Estimates, from a fitted model

# ML-estimated band gap [eV]; ML-estimated polycrystalline bulk modulus [GPa]; ML-estimated formation enthalpy [eV/atom]
Ag$_{2}$HgS$_{4}$Sn, 1.4, 49.3, -0.30
Bi$_{2}$CoO$_{6}$, 1.0, 139, -1.07
orthorhombic Ge$_{0.2}$Sn$_{0.8}$S (#62), 1.3, 35.7, -0.50
Ba3Sc2(IO4)4, 3.9, 53, -1.94
Cs$_{2}$F$_{2}$Ni$_{2}$O$_{5}$S, 3.8, 37.3, -1.96
KAlP2S7, 3.3, 17.8, -0.79
PbZn2MnSbO8, 1.9, 135, -1.66
SrTaSe$_{1.5}$O$_{0.5}$N, 1.2, 89, -1.75